# A fitted model's guesses for real and hypothetical materials (not calculations)

With ML-r2SCAN, we obtain for monoclinic K(H$_{3}$AsO$_{4}$)(H$_{2}$AsO$_{4}$) [P2$_{1}$/c] (remark: without LO-TO splitting) a highest-frequency Γ mode without LO–TO splitting of 3272 cm^-1. With ML-r2SCAN, we obtain for Y2OsAl3 [R-3m] a plasma frequency of 3.94 eV. With ML-r²SCAN+rVV10, we obtain for amorphous As11Ge12Te77 (remark: a learned potential made the glass) a material density of 5.47 g/cm^3. Calculations on P63/mmc Dy(10-11) on R-3c LaAlO3(11-20) with ML-r²SCAN+rVV10 (remark: this method failed a lab check) yield a work of separation W$_{sep}$ of 2.11 J/m^2.